Machine-learning estimates, not calculations

Task: estimate the ML-predicted r2SCAN result for C_int with charge +2 in SiO2 (α-quartz).
Answer: diffusion barrier 1.46 eV

Q: What does ML-estimated HSE06 give for Zr substituting for Cu adjacent to a single Si atom replacing O in cuprite Cu2O?
A: The binding energy of the neutral pair is 0.31 eV.

Q: What does ML-r2SCAN give for Hf migration by the interstitial mechanism in BeO in P63mc (wurtzite, charge +4)?
A: The migration barrier is 2.72 eV.

Q: What does ML-HSE06 give for a complex of C substituting for Ga and Mo on the Ga site in wurtzite GaN in P63mc?
A: The fixed-charge binding energy (q = +1) is 0.61 eV.